# Approximate values from a learned model for materials that may not exist

Within ML-r²SCAN, ZrH2S [R3m] is found to have a vibrational free energy (298 K) of 107 meV/atom.